* Cd4Te3Cl2 in C2/m: ML-r2SCAN + spin-orbit coupling coefficient α of the SOC-induced valence-band spin splitting 0.0000 eV Å
* cadmium dichloride (CdCl2) in Pnnm: ML-r2SCAN + spin-orbit coupling coefficient α of the SOC-induced valence-band spin splitting 0.0000 eV Å
* Lu4O2NH5 in P-42m: ML-r2SCAN + spin-orbit coupling coefficient α of the SOC-induced valence-band spin splitting 0.1101 eV Å
* NaMgCaH5 in C2/c: ML-r2SCAN + spin-orbit coupling coefficient α of the SOC-induced valence-band spin splitting 0.0000 eV Å
* Sr2BaS3 in Pnma: ML-r2SCAN + spin-orbit coupling coefficient α of the SOC-induced valence-band spin splitting 0.0000 eV Å
* CsNbCl6 in C2/c: ML-r2SCAN + spin-orbit coupling coefficient α of the SOC-induced valence-band spin splitting 0.0000 eV Å
* LiBH4·H2O in P21/c: ML-r2SCAN + spin-orbit coupling coefficient α of the SOC-induced valence-band spin splitting 0.0000 eV Å
* ZnN2I2 in C2/m: ML-r2SCAN + spin-orbit coupling coefficient α of the SOC-induced valence-band spin splitting 0.0000 eV Å
* SnCa3Se4 in I4/mmm: ML-r2SCAN + spin-orbit coupling coefficient α of the SOC-induced valence-band spin splitting 0.0000 eV Å
* CsZrTl5Pb2O7 in P42/m: ML-r2SCAN + spin-orbit coupling coefficient α of the SOC-induced valence-band spin splitting 0.0000 eV Å
* Cs6Ra2Po3Br2Cl20 in P21: ML-r2SCAN + spin-orbit coupling coefficient α of the SOC-induced valence-band spin splitting 0.0848 eV Å
* C8H5ClN4 in P21/c: ML-r2SCAN + spin-orbit coupling coefficient α of the SOC-induced valence-band spin splitting 0.0000 eV Å
* K2LiInAs2 in Ibam: ML-r2SCAN + spin-orbit coupling coefficient α of the SOC-induced valence-band spin splitting 0.0000 eV Å
* RbPa(BS3)2 in C2/c: ML-r2SCAN + spin-orbit coupling coefficient α of the SOC-induced valence-band spin splitting 0.0000 eV Å
* Mg2BN2Cl in C2/c: ML-r2SCAN + spin-orbit coupling coefficient α of the SOC-induced valence-band spin splitting 0.0000 eV Å
* Li3InAs2O6 in P2221: ML-r2SCAN + spin-orbit coupling coefficient α of the SOC-induced valence-band spin splitting 0.0659 eV Å
* Ba4Ag4Si2Te9 in Pbam: ML-r2SCAN + spin-orbit coupling coefficient α of the SOC-induced valence-band spin splitting 0.0000 eV Å
* InTlCaBr6 in P312: ML-r2SCAN + spin-orbit coupling coefficient α of the SOC-induced valence-band spin splitting 0.1362 eV Å
* Li3Ta2Cd2NO7 in Fddd: ML-r2SCAN + spin-orbit coupling coefficient α of the SOC-induced valence-band spin splitting 0.0000 eV Å
* K2Zn2OSe2 in C2/m: ML-r2SCAN + spin-orbit coupling coefficient α of the SOC-induced valence-band spin splitting 0.0000 eV Å
* Na5Sb(P2O7)2 in P-1: ML-r2SCAN + spin-orbit coupling coefficient α of the SOC-induced valence-band spin splitting 0.0000 eV Å
* TaMnIrAl in F-43m: ML-r2SCAN + spin-orbit coupling coefficient α of the SOC-induced valence-band spin splitting 0.2113 eV Å
* CsLaCdBr6 in P-31c: ML-r2SCAN + spin-orbit coupling coefficient α of the SOC-induced valence-band spin splitting 0.0000 eV Å
* Na3SnCl7 in Cm: ML-r2SCAN + spin-orbit coupling coefficient α of the SOC-induced valence-band spin splitting 0.0747 eV Å
* Pb3Ga10GeO20 in C2/m: ML-r2SCAN + spin-orbit coupling coefficient α of the SOC-induced valence-band spin splitting 0.0000 eV Å
* Rb2LiLuAs2 in Ibam: ML-r2SCAN + spin-orbit coupling coefficient α of the SOC-induced valence-band spin splitting 0.0000 eV Å
* CCl3F in Pbca: ML-r2SCAN + spin-orbit coupling coefficient α of the SOC-induced valence-band spin splitting 0.0000 eV Å
* CoC5O2H5I in P-1: ML-r2SCAN + spin-orbit coupling coefficient α of the SOC-induced valence-band spin splitting 0.0000 eV Å
* Rb2Ge2Se5 in C2/c: ML-r2SCAN + spin-orbit coupling coefficient α of the SOC-induced valence-band spin splitting 0.0000 eV Å
* sodium tetrafluoroaurate(III) (NaAuF4) in I4/mcm: ML-r2SCAN + spin-orbit coupling coefficient α of the SOC-induced valence-band spin splitting 0.0000 eV Å
* C16H22F4I2Ca2 in P-1: ML-r2SCAN + spin-orbit coupling coefficient α of the SOC-induced valence-band spin splitting 0.0000 eV Å
* C16H10ClNO2 in P-1: ML-r2SCAN + spin-orbit coupling coefficient α of the SOC-induced valence-band spin splitting 0.0000 eV Å